ML estimates for possibly hypothetical materials (not simulated directly).

ML-DFT (r2SCAN) gives FrCdPdF5 (space group #215) a distance to the next conduction band of 0.40 eV.
ML-r2SCAN+rVV10 predicts that TaTe2P2Se2Br5N2 (space group #194) has a distance to the next conduction band of 0.01 eV.
ML-r2SCAN+rVV10 predicts that BaSiSe3 (space group #2) has a distance to the next conduction band of 0.29 eV.
ML-r2SCAN+rVV10 gives C11H9LaO4 (space group #2) a distance to the next conduction band of 0.06 eV.
ML-r2SCAN+rVV10 predicts that CdSn5Te6 (space group #12) has a distance to the next conduction band of 0.18 eV.
ML-r2SCAN+rVV10 gives C10H10FPO3Se (space group #2) a distance to the next conduction band of 0.08 eV.
ML-DFT (r2SCAN) predicts that CaCu2SiS4 (space group #121) has a distance to the next conduction band of 0.44 eV.
ML-r2SCAN+rVV10 predicts that LiSnSbS5 (space group #55) has a distance to the next conduction band of 0.03 eV.
ML-r2SCAN+rVV10 predicts that C19H16BrNAc (space group P-1) has a distance to the next conduction band of 0.45 eV.
ML-r2SCAN+rVV10 predicts that Cs2LaCeSe4 (space group P-1) has a distance to the next conduction band of 0.09 eV.
ML-DFT (r2SCAN) predicts that RbSiF5 (space group #44) has a distance to the next conduction band of 2.83 eV.
ML-r2SCAN+rVV10 gives Rb2NaYCl6 (space group #14) a distance to the next conduction band of 0.00 eV.
ML-r2SCAN+rVV10 predicts that SrTeS3 (space group #33) has a distance to the next conduction band of 0.01 eV.
ML-DFT (r2SCAN) predicts that GdInTeO6 (space group #149) has a distance to the next conduction band of 3.00 eV.
ML-r2SCAN+rVV10 predicts that KAg2RhBr6 (space group #146) has a distance to the next conduction band of 0.13 eV.
ML-r2SCAN+rVV10 predicts that YCuSnTe3 (space group P21/m) has a distance to the next conduction band of 0.17 eV.